Surrogate-model predictions

With ML-r²SCAN+rVV10, we obtain for LaRh2 (110) deposited on Fe (110) a work of separation per unit area of 3.49 J/m².